Estimates, from a fitted model

It is well established that the ML-estimated stiffness coefficient C11 of AgHg2F5 is 104 GPa.

RbSrF$_{3}$ (rubidium strontium fluoride) has an ML-estimated stiffness coefficient C11 that is 100 GPa.